Estimated by a model fitted to DFT

lanthanum monosulfide (100) on a ZrIr3 (110) substrate
functional: ML-r²SCAN+rVV10
work of separation: 2.79 J/m²